{"formula": "La0.5Bi0.5ScO3/KTa0.25Sb0.75O3 interface on KNb0.75Sb0.25O3(001)", "xc": "an ML model of a dielectric-dependent hybrid with spin–orbit coupling", "remark": "this method failed a lab check", "hole barrier from the first layer into the second [eV]": 1.4}